Calculated results with some random noise added

| Formula | Symmetry | System | Theory | Remark | Result |
|---|---|---|---|---|---|
| wurtzite aluminum nitride | #186 | nitrogen-nitrogen pair (N_i–N_i) | approximate HSE06 | - | transition level below conduction band (0/-1) 2.46 eV |
| ordered Hf0.5Zr0.5O2 | #7 | tantalum-vacancy pair (TaHf–VHf), ordered alloy phase | approximate HSE06 | the host may rearrange around Ta_Hf–v_Hf(+1); the host may rearrange around Ta_Hf–v_Hf(0) | transition level below conduction band (+1/0) 4.73 eV |
| beta-Ga2O3 | C2/m | Cl on O's site next to F on O's site | approximate HSE06 | the host may rearrange around Cl_O–F_O(0); at or just beyond a band edge in HSE06 | transition level below conduction band (+2/0) -0.23 eV |
| 4H-silicon carbide | - | carbon-sulfur pair (CSi–SC) | approximate HSE06 | C_Si–S_C can rearrange into a lower defect | transition level below conduction band (+1/0) 0.98 eV |
| rutile germanium oxide | #136 | arsenic-vacancy pair (AsGe–VO) | approximate HSE06 | - | transition level below conduction band (+1/-1) 0.5 eV |
| diamond (carbon) | - | magnesium-sulfur pair (MgC–SC) | approximate HSE06 | - | transition level below conduction band (+2/+1) 4.99 eV |
| alpha-stannous oxide | #129 | nitrogen-vacancy pair (NO–VSn) | approximate HSE06 | - | transition level below conduction band (-1/-3) -0.03 eV |
| hafnium dioxide | #29 | vacancy-hydrogen pair (V_Hf–H_i) | approximate HSE06 | - | transition level below conduction band (-1/-3) 4.31 eV |
| alpha-gallium(III) nitride | - | arsenic-vacancy pair (AsN–VN) | approximate HSE06 | - | transition level below conduction band (+3/+1) 2.47 eV |
| hexagonal lanthanum(III) oxide | #164 | aluminum-nitrogen pair (AlLa–NO) | approximate HSE06 | - | transition level below conduction band (+4/+2) 3.67 eV |
| β-silicon nitride | #176 | aluminum-vacancy pair (AlSi–VN) | approximate HSE06 | - | transition level below conduction band (-1/-2) 1.63 eV |
| zinc-blende gallium(III) arsenide | #216 | oxygen-silicon pair (OAs–SiGa) | approximate HSE06 | O_As–Si_Ga(-2) has rearranged away from the named sites | transition level below conduction band (0/-2) -0.35 eV |
| CaF2 | Fm-3m | La on Ca's site next to Y on Ca's site | approximate HSE06 | - | transition level below conduction band (+2/+1) 1.3 eV |